Estimates, from a fitted model

compound | ML-estimated static permittivity
BaSr$_2$Ge$_2$O$_7$ 10.6
ZnTeWO$_6$ 17.1
Sc$_2$PtO$_2$N$_2$ 17.1
Sr$_2$BaTeO$_6$ 14.4
EuLi4P2 14.9
CoRuO3 15.9
LiBrO$_3$ 6.6
Ga2HfBaO6 16.6
Zn0.66Cu0.34Cl2 5.3
Gd$_{13}$Er$_3$O$_{24}$ 14.1
Be$_{0.68}$Mg$_{0.32}$O 8.5
Ca$_{0.5}$Mg$_{0.5}$TiO$_3$ 66
ZnTi(BO$_3$)$_2$ 14.6
Y$_3$SbTe$_7$ 23.4
HfAg$_2$TeO$_6$ 23.9
SbGaF$_6$ 10.9
SnZrO$_4$ 17.4
Rb$_2$La$_2$Sn$_3$O$_{10}$ 16.5
ErTiNbO$_6$ 25.5
Sr$_2$CuGe$_2$O$_7$ 8.8
CsAg$_3$O$_2$ 8.2
AsO2F 7.3
Pb$_3$SiO$_5$ 24.0
Eu$_{0.9}$Sr$_{0.1}$Cd$_2$P$_2$ 19.5